Within ML-DFT (r2SCAN), Eu on c-BN(001) is found to have an interface energy per unit area of 2.28 J m⁻².
Within ML-DFT (r2SCAN), Cs3 F7 Hg2 in I4/mmm, tetragonal is found to have a m_e* of 0.56 m0.
Within ML-r2SCAN+rVV10, glassy gallium-silicon-nitrogen-hydrogen (14 at.% Ga, 66 at.% Si, 8 at.% N and 12 at.% H, mass density 1.886 g cm⁻³) (remark: a learned potential made the glass) is found to have an elastic modulus (E) of 77 GPa.
orthorhombic CsPbBr3(010) on rhombohedral Al2O3(01-12), fit 2 was studied in ML-r2SCAN+rVV10 with HSE06 band edges, where its hole barrier from CsPbBr3 into Al2O3 equals 2.74 eV.
the AlxGa1−xAs (x = 0.3125)/In0.25Al0.75As0.375P0.625 interface (substrate: GaAs(001)) was studied in ML-HSE06 + SOC (remark: this method failed a lab check), where its electron barrier from Al0.3125Ga0.6875As into In0.25Al0.75As0.375P0.625 equals -0.20 eV.
Within ML-r2SCAN with HSE06 band edges, TiSb on GaAs(110) (remark: this method failed a lab check) is found to have an electron barrier height of 0.51 eV.
Y2NBr2 in P-3m1 was studied in ML-DFT (r2SCAN), where its rigidity modulus equals 18.6 GPa.
Ni3Sn4 on AlGaAs2(001) was studied in ML-r2SCAN with HSE06 band edges (remark: this method failed a lab check), where its electron barrier height equals 0.98 eV.
A Cl interstitial (Cl_i) in Cl10 Eu3 Rb1 in Fm-3m, cubic was studied in ML-hybrid DFT (HSE06) (remark: further charges may be stable), where its (+1/0) charge transition level above the VBM equals 0.94 eV.
The (110) surface of Ce1 Cs2 Se6 U1 in Fm-3m, cubic (from the bulk band edges) was studied in ML-DFT (r2SCAN), where its ionization potential equals 5.39 eV.
Within ML-r2SCAN+rVV10, glassy Al-P-Sr-O (cation ratio Al:P:Sr = 75:13:12) (remark: a learned potential made the glass) is found to have an energy of formation ΔE_f of -3.15 eV atom⁻¹.
Within ML-r2SCAN+U, Mg1 Ni1 O10 P2 Zn1 in P2, monoclinic is found to have a m_e* of 5.2 m0.
Within ML-DFT (r2SCAN), the (01-18) surface of Sb3 Y4 in R-3m, rhombohedral is found to have a surface energy of 0.75 J m⁻².
Within ML-DFT (r2SCAN), the (11-23) surface of Ba4 Li6 P4 Sb6 Si1 in R3, rhombohedral is found to have a surface energy of 0.47 J m⁻².
Al1 As2 Se5 Tl1 in P1, triclinic was studied in ML-DFT (r2SCAN), where its K_0 equals 16.1 GPa.
In replacing Sn (In_Sn) in Li2 O14 S3 Sn2 Tb6 Tm2 in P-1, triclinic was studied in ML-hybrid DFT (HSE06) (remark: further charges may be stable; 4f levels left out), where its (0/-1) charge transition level above the VBM equals 0.48 eV.
Li2HgBi in F-43m was studied in ML-r2SCAN+rVV10, from the Fermi surface, where its average unscreened plasma frequency equals 4.68 eV.
Within ML-DFT (r2SCAN), Ge7 Ni21 P2 Sc5 in I-4, tetragonal (remark: without LO-TO splitting) is found to have a highest optical phonon frequency at Γ of 385 cm-1.
Within ML-r2SCAN+rVV10 with HSE06 band edges, the Ag(111)/BaZnOS(010) interface (remark: this method failed a lab check) is found to have an electron barrier height of 0.87 eV.
the β-Al1.25In0.5Ga0.25O3/β-Al0.25In0.5Ga1.25O3 interface (substrate: β-Al0.5In0.25Ga1.25O3(001)) was studied in an ML model of a dielectric-dependent hybrid + SOC (remark: this method failed a lab check), where its electron barrier from β-Al1.25In0.5Ga0.25O3 into β-Al0.25In0.5Ga1.25O3 equals -0.60 eV.
Within ML-DFT (r2SCAN), the (001) surface of Be7 Ga4 Ir2 Ni1 in I4/mmm, tetragonal is found to have an electron work function of 4.02 eV.
K3 O3 Tc1 in C2, monoclinic was studied in ML-DFT (r2SCAN), where its estimated energy gap equals 1.60 eV.
The (21-30) surface of Ga1 Ho1 O3 in P6_3cm, hexagonal was studied in ML-DFT (r2SCAN) (remark: 4f levels left out), where its ionization potential equals 6.02 eV.
The (20-21) surface of Bi2 Co3 Mn3 in P-6m2, hexagonal was studied in an ML model of the study of adsorption in HSE06+D4 (starting from r2SCAN's structures), where its OH adsorption energy (HSE06+D4) equals -0.67 eV.